Learned estimates of DFT results for possibly hypothetical materials (not first-principles results):

Sn₃OS₂ [#11], (001) surface plane, from the bulk band edges by ML-DFT-HSE06 => VBM depth below vacuum 4.83 eV
Ag₄SeO [#15] by ML-DFT-r2SCAN => estimated energy gap 0.00 eV